Surrogate-model predictions for possibly hypothetical materials

[ML-HSE06+SOC] Si0.0625Ge0.9375/Hg0.0625Zn0.9375S0.5625Te0.4375 on Ge(110) (remark: this method failed a lab check): valence band lineup (Si0.0625Ge0.9375 measured from Hg0.0625Zn0.9375S0.5625Te0.4375) = 1.04 eV
[ML-HSE06+SOC] Ge/In0.0625Al0.9375As0.125P0.875 interface, (110) orientation, at the in-plane lattice constant of In0.3125Ga0.6875P (remark: this method failed a lab check): valence band lineup (Ge measured from In0.0625Al0.9375As0.125P0.875) = 1.66 eV
[ML-HSE06+SOC] Zn0.1875Cd0.5625Mg0.25Te/Cd0.5Mg0.5Te on CdTe(001) (remark: this method failed a lab check): valence band lineup (Zn0.1875Cd0.5625Mg0.25Te measured from Cd0.5Mg0.5Te) = 0.21 eV
[ML-HSE06+SOC] MgSe/In0.875Al0.125As0.9375P0.0625 interface, (110) orientation, at the in-plane lattice constant of InP (remark: this method failed a lab check): valence band lineup (MgSe measured from In0.875Al0.125As0.9375P0.0625) = -1.94 eV
[ML-HSE06+SOC] ZnSSe (75% Se)/HgZnSe (18.75% Hg) interface, (110) orientation, at the in-plane lattice constant of GaAs (remark: this method failed a lab check): valence band lineup (ZnS0.25Se0.75 measured from Hg0.1875Zn0.8125Se) = -0.34 eV
[ML-HSE06+SOC] InGaAs (93.75% In)/Hg0.5Mg0.5S0.625Te0.375 interface, (001) orientation, at the in-plane lattice constant of InP (remark: this method failed a lab check): valence band lineup (In0.9375Ga0.0625As measured from Hg0.5Mg0.5S0.625Te0.375) = 0.49 eV
[ML-HSE06+SOC] AlAs0.375P0.625/MgS on AlP(001) (remark: this method failed a lab check): valence band lineup (AlAs0.375P0.625 measured from MgS) = 1.95 eV
[ML-HSE06+SOC] InAs/AlGaSb (6.25% Al) interface, (001) orientation, at the in-plane lattice constant of Al0.0625Ga0.9375Sb (remark: this method failed a lab check): valence band lineup (InAs measured from Al0.0625Ga0.9375Sb) = -0.54 eV
[ML-HSE06+SOC] SiGe (62.5% Ge)/SiGe (84.375% Ge) interface, (001) orientation, at the in-plane lattice constant of Si0.65625Ge0.34375 (remark: this method failed a lab check): valence band lineup (Si0.375Ge0.625 measured from Si0.15625Ge0.84375) = -0.23 eV
[ML-HSE06+SOC] GaSb/In0.125Al0.125Ga0.75Sb interface, (001) orientation, at the in-plane lattice constant of In0.6875Al0.3125Sb (remark: this method failed a lab check): valence band lineup (GaSb measured from In0.125Al0.125Ga0.75Sb) = 0.09 eV
[ML-HSE06+SOC] In0.5Al0.1875Ga0.3125As/CdS interface, (001) orientation, at the in-plane lattice constant of InP (remark: this method failed a lab check): valence band lineup (In0.5Al0.1875Ga0.3125As measured from CdS) = 1.28 eV
[ML-HSE06+SOC] In0.9375Al0.0625As0.6875P0.3125/Al0.75Ga0.25As0.0625Sb0.9375 interface, (001) orientation, at the in-plane lattice constant of InP (remark: this method failed a lab check): valence band lineup (In0.9375Al0.0625As0.6875P0.3125 measured from Al0.75Ga0.25As0.0625Sb0.9375) = -0.59 eV
[ML-HSE06+SOC] SiGe (84.375% Ge)/Ge interface, (001) orientation, at the in-plane lattice constant of InP (remark: this method failed a lab check): valence band lineup (Si0.15625Ge0.84375 measured from Ge) = -0.06 eV
[ML-HSE06+SOC] In0.25Al0.5625Ga0.1875As/InAsP (62.5% P) interface, (001) orientation, at the in-plane lattice constant of InP (remark: this method failed a lab check): valence band lineup (In0.25Al0.5625Ga0.1875As measured from InAs0.375P0.625) = -0.01 eV
[ML-HSE06+SOC] GaAsSb (87.5% Sb)/HgCdSe (68.75% Hg) interface, (110) orientation, at the in-plane lattice constant of AlSb (remark: this method failed a lab check): valence band lineup (GaAs0.125Sb0.875 measured from Hg0.6875Cd0.3125Se) = 0.81 eV
[ML-HSE06+SOC] GaN/Mg0.25Zn0.75O on GaN(0001) (remark: this method failed a lab check): valence band lineup (GaN measured from Mg0.25Zn0.75O) = 0.13 eV
[ML-HSE06+SOC] ZnMgTe (31.25% Zn)/MgSSe (81.25% Se) interface, (001) orientation, at the in-plane lattice constant of In0.75Al0.25As (remark: this method failed a lab check): valence band lineup (Zn0.3125Mg0.6875Te measured from MgS0.1875Se0.8125) = 1.51 eV
[ML-HSE06+SOC] CdMgS (6.25% Cd)/Ge interface, (001) orientation, at the in-plane lattice constant of ZnSe (remark: this method failed a lab check): valence band lineup (Cd0.0625Mg0.9375S measured from Ge) = -2.49 eV
[ML-HSE06+SOC] AlAsSb (18.75% Sb)/InAlAs (56.25% In) interface, (001) orientation, at the in-plane lattice constant of GaAs (remark: this method failed a lab check): valence band lineup (AlAs0.8125Sb0.1875 measured from In0.5625Al0.4375As) = -0.11 eV
[ML-HSE06+SOC] GaPSb (81.25% Sb)/In0.125Al0.75Ga0.125As0.1875Sb0.8125 interface, (001) orientation, at the in-plane lattice constant of InP (remark: this method failed a lab check): valence band lineup (GaP0.1875Sb0.8125 measured from In0.125Al0.75Ga0.125As0.1875Sb0.8125) = 0.22 eV
[ML-HSE06+SOC] SiGe (78.125% Ge)/SiSn (6.25% Sn) interface, (001) orientation, at the in-plane lattice constant of Si0.5Ge0.5 (remark: this method failed a lab check): valence band lineup (Si0.21875Ge0.78125 measured from Si0.9375Sn0.0625) = 0.48 eV
[ML-HSE06+SOC] GaAsP (87.5% P)/InP interface, (001) orientation, at the in-plane lattice constant of In0.25Al0.75P (remark: this method failed a lab check): valence band lineup (GaAs0.125P0.875 measured from InP) = -0.10 eV
[ML-HSE06+SOC] In0.3125Al0.4375Ga0.25As0.8125Sb0.1875/In0.8125Al0.125Ga0.0625As0.875Sb0.125 on GaAs0.25Sb0.75(001) (remark: this method failed a lab check): valence band lineup (In0.3125Al0.4375Ga0.25As0.8125Sb0.1875 measured from In0.8125Al0.125Ga0.0625As0.875Sb0.125) = -0.06 eV
[ML-HSE06+SOC] Cd0.125Mg0.875Se0.875Te0.125/CdS on InP(001) (remark: this method failed a lab check): valence band lineup (Cd0.125Mg0.875Se0.875Te0.125 measured from CdS) = 0.32 eV
[ML-HSE06+SOC] In0.6875Ga0.3125Sb/GaSb on InAs(001) (remark: this method failed a lab check): valence band lineup (In0.6875Ga0.3125Sb measured from GaSb) = 0.22 eV
[ML-HSE06+SOC] GaAs0.375P0.625/GaAs on GaP0.5625Sb0.4375(001) (remark: this method failed a lab check): valence band lineup (GaAs0.375P0.625 measured from GaAs) = -0.13 eV
[ML-HSE06+SOC] AlAsSb (50% Sb)/AlAsP (62.5% P) interface, (001) orientation, at the in-plane lattice constant of Al0.9375Ga0.0625P (remark: this method failed a lab check): valence band lineup (AlAs0.5Sb0.5 measured from AlAs0.375P0.625) = 1.21 eV
[ML-HSE06+SOC] HgZnS (31.25% Hg)/Hg0.1875Zn0.1875Mg0.625S0.625Se0.375 interface, (001) orientation, at the in-plane lattice constant of Zn0.5625Mg0.4375Se (remark: this method failed a lab check): valence band lineup (Hg0.3125Zn0.6875S measured from Hg0.1875Zn0.1875Mg0.625S0.625Se0.375) = 0.41 eV
[ML-HSE06+SOC] GaAs0.3125Sb0.6875/In0.25Ga0.75As0.75Sb0.25 on InP(001) (remark: this method failed a lab check): valence band lineup (GaAs0.3125Sb0.6875 measured from In0.25Ga0.75As0.75Sb0.25) = 0.31 eV
[ML-HSE06+SOC] AlP/GaAsP (81.25% P) interface, (001) orientation, at the in-plane lattice constant of Al0.9375Ga0.0625As0.375P0.625 (remark: this method failed a lab check): valence band lineup (AlP measured from GaAs0.1875P0.8125) = -0.71 eV
[ML-HSE06+SOC] In0.125Al0.25Ga0.625As0.25P0.25Sb0.5/ZnSeTe (56.25% Te) interface, (110) orientation, at the in-plane lattice constant of InP (remark: this method failed a lab check): valence band lineup (In0.125Al0.25Ga0.625As0.25P0.25Sb0.5 measured from ZnSe0.4375Te0.5625) = 0.63 eV
[ML-HSE06+SOC] ZnTe/Al0.625Ga0.375As0.875P0.125 interface, (001) orientation, at the in-plane lattice constant of ZnTe (remark: this method failed a lab check): valence band lineup (ZnTe measured from Al0.625Ga0.375As0.875P0.125) = -0.03 eV